Estimates from a network trained on simulations (not first-principles results):

According to ML-r²SCAN, melt-quenched amorphous InGaZnHfOx (In:Ga:Zn:Hf = 52:27:13:8) (remark: a learned potential made the glass) has a static dielectric constant ε0 of 15.2. According to ML-r2SCAN with HSE06's shift, melt-quenched amorphous TiLaBiOx (Ti:La:Bi = 64:28:8) (remark: a learned potential made the glass; this method failed a lab check) has an estimated Tauc optical gap of 4.08 eV.